Estimates from a network trained on simulations for known or invented materials (not simulated directly):

1. strontium calcium platinum oxide (SrCa₃Pt₁₂O₁₆) in P4̄3n, (110) slab: ML-r²SCAN surface energy 1.41 J/m²
2. Ca-In compound CaIn in Pm3̄m, (111) slab: ML-r²SCAN surface energy 0.76 J/m²
3. Sr11(CN2)2N6 in P42/mnm, (100) surface: ML-r2SCAN+rVV10 surface energy 0.79 J/m²
4. Fe2PdSn in F-43m, (100) surface: ML-r²SCAN surface energy 1.46 J/m²
5. C₂₂H₃₆N₄O₈(010) in P1̄: ML-r2SCAN+rVV10 surface energy 0.13 J/m²
6. hafnium tin antimonide (Hf₂SnSb₃) in P4̄m2, (110) slab: ML-r2SCAN+rVV10 surface energy 1.10 J/m²
7. Ti2V4C5 in C2/m, (112) surface: ML-PBEsol surface energy 2.15 J/m²
8. strontium zirconium oxide (Sr₃Zr₂O) in Pbam, (110) slab: ML-r²SCAN surface energy 0.57 J/m²